Output of a DFT surrogate for real and hypothetical materials:

compound	symmetry	theory	Δn(589 nm)
BaCoV2S7	P-1, no. 2	ML-r2SCAN+U shifted to the HSE06 gap	0.78
ordered Ba0.5Sr0.5Al2O4	P-3m1, no. 164	ML-r2SCAN shifted to the HSE06 gap	0.0078
GdScNb2O8	I-4m2, no. 119	ML-r2SCAN shifted to the HSE06 gap	0.111
RbSr2BiF8	I4/mmm, no. 139	ML-r2SCAN shifted to the HSE06 gap with spin–orbit coupling	0.0057